Compound  Functional  Remark  Work of separation [J/m2]
two-layer Nb<sub>2</sub>Te<sub>2</sub>O<sub>7</sub>F<sub>2</sub>  ML-r2SCAN+rVV10  this method failed a lab check  0.621
two-layer VRhTe<sub>4</sub>  ML-r2SCAN+rVV10  this method failed a lab check  0.417
two-layer GeSe<sub>2</sub>  ML-r2SCAN+rVV10  this method failed a lab check  0.262
two-layer HfF<sub>4</sub>  ML-r2SCAN+rVV10  this method failed a lab check  0.476
bilayer LuF(OH)2 (group 62)  ML-r2SCAN+rVV10  this method failed a lab check  0.824
two-layer NiGa<sub>2</sub>S<sub>4</sub>  ML-r2SCAN+rVV10  this method failed a lab check  0.271
two-layer PtO  ML-r2SCAN+rVV10  this method failed a lab check  0.528
two-layer TlSiTe<sub>3</sub>  ML-r2SCAN+rVV10  this method failed a lab check  0.307
bilayer AlGeSe3  ML-r2SCAN+rVV10  this method failed a lab check  0.249
two-layer PdS  ML-r2SCAN+rVV10  this method failed a lab check  0.496
two-layer AgSe<sub>2</sub>Br  ML-r2SCAN+rVV10  this method failed a lab check  0.287
two-layer CdC<sub>4</sub>N<sub>2</sub>H<sub>4</sub>I<sub>2</sub>  ML-r2SCAN+rVV10  this method failed a lab check  0.252